ML-DFT-r2SCAN gives InPtZn₂ (#123) a ρλ product along the best axis of 9.7 ×10⁻¹⁶ Ω m².
ML-DFT-r2SCAN gives La₁₆Mg₂InFe₂Ag (#156) a ρλ product along the best axis of 32.1 ×10⁻¹⁶ Ω m².
ML-DFT-r2SCAN gives La₃NiPt₈Al₂ (#47) a ρλ product along the best axis of 19.2 ×10⁻¹⁶ Ω m².
ML-DFT-r2SCAN predicts that Ho₂MgGe₂ (#127) has a ρλ product along the best axis of 25.9 ×10⁻¹⁶ Ω m².
ML-r2SCAN+rVV10 gives Zr₃Al₈Sb₂C₈ (#194) a ρλ product along the best axis of 21.3 ×10⁻¹⁶ Ω m².
ML-DFT-r2SCAN gives Ni₃Mn₃S₈ (#166) a ρλ product along the best axis of 28.1 ×10⁻¹⁶ Ω m².
ML-DFT-r2SCAN predicts that LaYMn₃Al₇Au₆ (#164) has a ρλ product along the best axis of 17.3 ×10⁻¹⁶ Ω m².
ML-r2SCAN+rVV10 predicts that Zr₆SnSb (#189) has a ρλ product along the best axis of 15.3 ×10⁻¹⁶ Ω m².